Properties predicted by machine learning for known or invented materials (not first-principles results).

Task: estimate the ML-HSE06 with spin–orbit coupling result for the interface of In0.25Al0.75As0.875Sb0.125 with AlSb0.25As0.75, pseudomorphic on GaAs(001) (remark: this method failed a lab check).
Answer: CBO (second layer − the first layer) -0.11 eV

Q: What does ML-HSE06 with spin–orbit coupling give for the interface of In0.0625Al0.6875Ga0.25As with Ga0.5625In0.4375P, pseudomorphic on GaAs(110) (remark: this method failed a lab check)?
A: The CBO (second layer − the first layer) is -0.06 eV.

Task: estimate the ML-HSE06 with spin–orbit coupling result for InAs/MgSe0.25Te0.75 on In0.5625Ga0.4375Sb(001) (remark: this method failed a lab check).
Answer: CBO (second layer − the first layer) 1.72 eV

Task: estimate the ML-HSE06 with spin–orbit coupling result for the interface of Ge0.75Si0.25 with Ge0.25Si0.75, pseudomorphic on Ge(110) (remark: this method failed a lab check).
Answer: CBO (second layer − the first layer) -0.29 eV

Q: What does ML-HSE06 with spin–orbit coupling give for the interface of Al0.75Ga0.25As0.9375P0.0625 with GaP0.3125As0.6875, pseudomorphic on GaP(001) (remark: this method failed a lab check)?
A: The CBO (second layer − the first layer) is 0.39 eV.

Q: What does ML-HSE06 with spin–orbit coupling give for the interface of Ga0.25In0.75P with AlP0.875As0.125, pseudomorphic on GaAs(110) (remark: this method failed a lab check)?
A: The CBO (second layer − the first layer) is -0.11 eV.

Q: What does ML-HSE06 with spin–orbit coupling give for GaAs0.875P0.125/Al0.625Ga0.375As on GaAs(001) (remark: this method failed a lab check)?
A: The CBO (second layer − the first layer) is 0.22 eV.

Task: estimate the ML-HSE06 with spin–orbit coupling result for InAs0.6875P0.3125/MgSe0.875Te0.125 on InAs(001) (remark: this method failed a lab check).
Answer: CBO (second layer − the first layer) 1.23 eV

Q: What does ML-HSE06 with spin–orbit coupling give for the interface of GaSb with AlP0.3125As0.6875, pseudomorphic on InAs(001) (remark: this method failed a lab check)?
A: The CBO (second layer − the first layer) is -0.35 eV.

Task: estimate the ML-HSE06 with spin–orbit coupling result for In0.6875Al0.3125P/In0.0625Al0.9375As on In0.486Ga0.514As(110) (remark: this method failed a lab check).
Answer: CBO (second layer − the first layer) 0.20 eV

Q: What does ML-HSE06 with spin–orbit coupling give for the interface of In0.375Al0.625As0.625Sb0.375 with Al0.25In0.75As, pseudomorphic on In0.125Al0.875Sb(001) (remark: this method failed a lab check)?
A: The CBO (second layer − the first layer) is -0.57 eV.

Task: estimate the ML-HSE06 with spin–orbit coupling result for the interface of Ga0.3125In0.6875As with Ga0.3125In0.6875Sb, pseudomorphic on AlSb(001) (remark: this method failed a lab check).
Answer: CBO (second layer − the first layer) 0.71 eV

Q: What does ML-HSE06 with spin–orbit coupling give for the interface of Ga0.4375In0.5625P with AlAs, pseudomorphic on InAs(001) (remark: this method failed a lab check)?
A: The CBO (second layer − the first layer) is 0.28 eV.

Task: estimate the ML-HSE06 with spin–orbit coupling result for the interface of ZnO with Ga0.125Al0.875N, pseudomorphic on GaN(10−10) (remark: this method failed a lab check).
Answer: CBO (second layer − the first layer) 1.34 eV

Q: What does ML-HSE06 with spin–orbit coupling give for In0.0625Al0.9375Sb/In0.125Al0.875Sb on GaSb(001) (remark: this method failed a lab check)?
A: The CBO (second layer − the first layer) is -0.01 eV.

Task: estimate the ML-HSE06 with spin–orbit coupling result for In0.125Ga0.875As0.125P0.875/In0.25Al0.75As0.25P0.75 on GaAs(001) (remark: this method failed a lab check).
Answer: CBO (second layer − the first layer) -0.18 eV

Q: What does ML-HSE06 with spin–orbit coupling give for GaSb/Hg0.1875Cd0.8125Se on GaSb(001) (remark: this method failed a lab check)?
A: The CBO (second layer − the first layer) is -0.80 eV.

Q: What does ML-HSE06 with spin–orbit coupling give for the interface of AlAs with In0.5Ga0.5As0.375P0.625, pseudomorphic on GaAs(001) (remark: this method failed a lab check)?
A: The CBO (second layer − the first layer) is -0.15 eV.

Task: estimate the ML-HSE06 with spin–orbit coupling result for the interface of Cd0.375Zn0.625Te with CdTe0.375S0.625, pseudomorphic on Zn0.75Cd0.25Te(001) (remark: this method failed a lab check).
Answer: CBO (second layer − the first layer) -0.83 eV

Q: What does ML-HSE06 with spin–orbit coupling give for the interface of Ga0.8125In0.1875Sb with In0.25Al0.25Ga0.5As, pseudomorphic on InAs(110) (remark: this method failed a lab check)?
A: The CBO (second layer − the first layer) is -0.68 eV.

Q: What does ML-HSE06 with spin–orbit coupling give for the interface of Ga0.5Al0.5As with Si, pseudomorphic on InP(001) (remark: this method failed a lab check)?
A: The CBO (second layer − the first layer) is -0.82 eV.

Task: estimate the ML-HSE06 with spin–orbit coupling result for the interface of Al0.75In0.25N with In0.125Al0.75Ga0.125N, pseudomorphic on Al0.1875Ga0.8125N(0001) (remark: this method failed a lab check).
Answer: CBO (second layer − the first layer) 0.44 eV

Q: What does ML-HSE06 with spin–orbit coupling give for In0.75Ga0.25As0.4375P0.5625/AlAs0.4375Sb0.5625 on InP(001) (remark: this method failed a lab check)?
A: The CBO (second layer − the first layer) is 0.76 eV.

Q: What does ML-HSE06 with spin–orbit coupling give for Mg0.25Zn0.75O/Al0.75Ga0.25N on ZnO(10−10) (remark: this method failed a lab check)?
A: The CBO (second layer − the first layer) is 0.79 eV.

Q: What does ML-HSE06 with spin–orbit coupling give for the interface of InP0.625As0.375 with GaSb, pseudomorphic on GaSb(110) (remark: this method failed a lab check)?
A: The CBO (second layer − the first layer) is 0.77 eV.

Q: What does ML-HSE06 with spin–orbit coupling give for the interface of AlSb0.75As0.25 with Hg0.25Zn0.5Cd0.25Te, pseudomorphic on GaSb(001) (remark: this method failed a lab check)?
A: The CBO (second layer − the first layer) is -0.35 eV.

Task: estimate the ML-HSE06 with spin–orbit coupling result for the interface of InSb0.0625As0.9375 with Ga0.125In0.875P, pseudomorphic on GaAs0.0625Sb0.9375(001) (remark: this method failed a lab check).
Answer: CBO (second layer − the first layer) 0.46 eV

Task: estimate the ML-HSE06 with spin–orbit coupling result for Si0.65625Ge0.34375/Ge on Si0.9375Sn0.0625(001) (remark: this method failed a lab check).
Answer: CBO (second layer − the first layer) 0.31 eV

Q: What does ML-HSE06 with spin–orbit coupling give for the interface of Cd0.75Zn0.25Te with Cd0.3125Hg0.6875Te, pseudomorphic on CdTe(001) (remark: this method failed a lab check)?
A: The CBO (second layer − the first layer) is -0.89 eV.

Q: What does ML-HSE06 with spin–orbit coupling give for the interface of Ga0.4375In0.5625As with Al0.875In0.125As, pseudomorphic on InP(110) (remark: this method failed a lab check)?
A: The CBO (second layer − the first layer) is 0.81 eV.

Task: estimate the ML-HSE06 with spin–orbit coupling result for the interface of In0.6875Al0.3125As0.5625Sb0.4375 with AlSb, pseudomorphic on In0.75Al0.25As(001) (remark: this method failed a lab check).
Answer: CBO (second layer − the first layer) 0.57 eV

Q: What does ML-HSE06 with spin–orbit coupling give for In0.5Ga0.5As/MgSe0.875Te0.125 on In0.1875Ga0.8125P(001) (remark: this method failed a lab check)?
A: The CBO (second layer − the first layer) is 0.41 eV.